Task: estimate the ML-r2SCAN result for Pd₁₅AlSn₄ (P4/mmm).
Answer: reflectivity at the dip 61.0 %